Rough figures, taken from calculations and perturbed at random.

Q: What is the approximate r2SCAN+rVV10 with HSE06 band edges hole barrier from the lower sheet into the upper for arsenene on InSe (remark: this method failed a lab check: barrier for holes)? A: -0.60 eV.
Next is BiOBr/Sb<sub>2</sub>Te<sub>2</sub>Se bilayer (remark: this method failed a lab check: barrier for holes), where approximate r2SCAN+rVV10 with HSE06 band edges puts the hole barrier from the lower sheet into the upper at 3.1 eV.
Note on In2Se3-tet/SnSb<sub>2</sub>Te<sub>4</sub> bilayer (remark: this method failed a lab check: barrier for holes): hole barrier from the lower sheet into the upper with approximate r2SCAN+rVV10 with HSE06 band edges is 0.6 eV.
In the approximate r2SCAN+rVV10 with HSE06 band edges description of MoSeTe/MoSe<sub>2</sub> bilayer (remark: this method failed a lab check: barrier for holes), the hole barrier from the lower sheet into the upper is about -1.1 eV.
The value we adopt for the approximate r2SCAN+rVV10 with HSE06 band edges hole barrier from the lower sheet into the upper of ZrSe<sub>3</sub>/PtTe<sub>2</sub> bilayer (remark: unreliable, as it has next to no gap; this method failed a lab check: barrier for holes) is 1.06 eV.
The approximate r2SCAN+rVV10 with HSE06 band edges value of the hole barrier from the lower sheet into the upper for WS<sub>2</sub>/PtTe<sub>2</sub> bilayer (remark: this method failed a lab check: barrier for holes) is about 0.8 eV.
According to approximate r2SCAN+rVV10 with HSE06 band edges, the hole barrier from the lower sheet into the upper for PtSTe/WSi<sub>2</sub>N<sub>4</sub> bilayer (remark: this method failed a lab check: barrier for holes) equals -0.80 eV.
Going by approximate r2SCAN+rVV10 with HSE06 band edges, the hole barrier from the lower sheet into the upper for WSe2 on CdI2 (remark: this method failed a lab check: barrier for holes) should be about -1.80 eV.
For reference, the approximate r2SCAN+rVV10 with HSE06 band edges hole barrier from the lower sheet into the upper for MgAl<sub>2</sub>S<sub>4</sub>/antimonene bilayer (remark: this method failed a lab check: barrier for holes) is 0.96 eV.
For the hole barrier from the lower sheet into the upper for PtS<sub>2</sub>/WSe<sub>2</sub> bilayer (remark: this method failed a lab check: barrier for holes), the approximate r2SCAN+rVV10 with HSE06 band edges value is 1.9 eV.
As for GeBi<sub>2</sub>Te<sub>4</sub>/phosphorene bilayer (remark: this method failed a lab check: barrier for holes), the hole barrier from the lower sheet into the upper with approximate r2SCAN+rVV10 with HSE06 band edges comes out at about 0.08 eV.
The approximate r2SCAN+rVV10 with HSE06 band edges result for the hole barrier from the lower sheet into the upper of GeBi<sub>2</sub>Te<sub>4</sub>/ZnPS<sub>3</sub> bilayer (remark: this method failed a lab check: barrier for holes) is about -0.80 eV.
Going by approximate r2SCAN+rVV10 with HSE06 band edges, the hole barrier from the lower sheet into the upper for SnO/CH bilayer (remark: this method failed a lab check: barrier for holes) should be 0.59 eV.
Entry for ZrNBr/MoSi<sub>2</sub>N<sub>4</sub> bilayer (remark: this method failed a lab check: barrier for holes): approximate r2SCAN+rVV10 with HSE06 band edges hole barrier from the lower sheet into the upper = about 1.19 eV.
Using approximate r2SCAN+rVV10 with HSE06 band edges, we find that the hole barrier from the lower sheet into the upper for HfSeS/MoSi<sub>2</sub>N<sub>4</sub> bilayer (remark: this method failed a lab check: barrier for holes) is 0.29 eV.
For MoTeS/MoSe<sub>2</sub> bilayer (remark: this method failed a lab check: barrier for holes), the approximate r2SCAN+rVV10 with HSE06 band edges hole barrier from the lower sheet into the upper is about 0.60 eV.
System: Mo<sub>0.25</sub>W<sub>0.75</sub>S<sub>2</sub>/HfS<sub>2</sub> bilayer (remark: this method failed a lab check: barrier for holes); functional: approximate r2SCAN+rVV10 with HSE06 band edges; hole barrier from the lower sheet into the upper: about -0.81 eV.
